# Surrogate-model predictions for known or invented materials (not simulated directly)

At the ML-HSE level, C16H12CoO8 (#2) shows an optical anisotropy Δn of 0.39.

At the ML-HSE level, AgCdF4 (#12) shows an optical anisotropy Δn of 0.23.

According to ML-r2SCAN+U and HSE06, NiBi2O4 (I41/amd) has an optical anisotropy Δn of 0.08.

At the ML-r2SCAN and r2SCAN+rVV10 level, dipotassium disulfide (KS) (#23) shows an optical anisotropy Δn of 0.20.

According to ML-r2SCAN and r2SCAN+rVV10, AlBa3P3 (#64) has an optical anisotropy Δn of 0.14.

At the ML-HSE level, HC(NH2)2SnAt3 (Cm) shows an optical anisotropy Δn of 0.23.

At the ML-r²SCAN level, Cs3F6NO3Si (#194) shows an optical anisotropy Δn of 0.07.

According to ML-HSE, Mn3N4SrTi (#88) has an optical anisotropy Δn of 0.10.

According to ML-r2SCAN and r2SCAN+rVV10, S3SiY (#162) has an optical anisotropy Δn of 0.36.

At the ML-r²SCAN level, HfO9Si3Sr (#188) shows an optical anisotropy Δn of 0.01.

According to ML-r²SCAN, TmB2HS3 (Pbcn) has an optical anisotropy Δn of 0.17.

At the ML-r²SCAN level, O11SrTi5 (#62) shows an optical anisotropy Δn of 0.11.

According to ML-r²SCAN, Po2RaSr (#8) has an optical anisotropy Δn of 0.02.

According to ML-HSE06, of the electrons alone, at long wavelengths, PS5V (#19) has an optical anisotropy Δn of 0.58.

According to ML-r²SCAN, RbAsF6 (R-3) has an optical anisotropy Δn of 0.01.

According to ML-r²SCAN, Cs3Li(SeO4)2 (P-3m1) has an optical anisotropy Δn of 0.01.

At the ML-HSE level, fluor-topaz (Al2F2O4Si) shows an optical anisotropy Δn of 0.02.

At the ML-HSE level, ordered Cd0.25Zn0.75Se (#4) shows an optical anisotropy Δn of 0.01.

According to ML-HSE, CdFe4NiO8 (#160) has an optical anisotropy Δn of 0.07.

According to ML-HSE06, of the electrons alone, at long wavelengths, Cu2Ir2Mo3O16Ti (#2) has an optical anisotropy Δn of 0.31.

According to ML-r2SCAN+U and HSE06, CoGa4O7 (Cmcm) has an optical anisotropy Δn of 0.04.

According to ML-HSE, ordered LaZn1.8Cd1.2As3 (#113) has an optical anisotropy Δn of 0.07.

At the ML-HSE level, lead pyroantimonate (Pb2Sb2O7) (#152) shows an optical anisotropy Δn of 0.02.

At the ML-r2SCANh, of the electrons alone, at long wavelengths level, CsLa2Mo (#194) shows an optical anisotropy Δn of 0.48.